Task: estimate the ML-r2SCAN meta-GGA result for CaTm2ZnO5 [Pnma].
Answer: wavenumber of the highest-lying longitudinal polar phonon 649 1/cm

Task: estimate the ML-r²SCAN shifted to the HSE06 gap result for LiLaScNbO6 [C2/m].
Answer: absorption threshold for vertical transitions at α = 1 μm⁻¹ 5.0 eV

Q: What does ML-r²SCAN+rVV10 and r²SCAN give for ordered Bi2Te0.5S2.5 [Cm]?
A: The highest shear-mode piezoelectric charge coefficient is 43 pC/N.

Q: What does ML-r²SCAN + spin-orbit coupling give for TeS [P-4m2]?
A: The spin splitting ΔCB is 64 meV.

Task: estimate the ML-r²SCAN+rVV10 result for Cd(0001) on top of polar orthorhombic hafnia-type HfO2(100).
Answer: equilibrium interface separation deq 2.6 Å

Task: estimate the ML-r²SCAN+rVV10 result for Ta2Cr2Po7S [Pmmm].
Answer: λ × ρ0 61 ×10⁻¹⁶ Ω m²

Q: What does ML-r2SCAN meta-GGA give for Ba4Sb2S [Cmcm] (at 300 K)?
A: The median group speed of heat-conducting phonon modes is 1.4 km/s.

Task: estimate the ML-HSE06 + spin-orbit coupling result for InSb/InP on InP(001).
Answer: predicted Eg(InP) 1.4 eV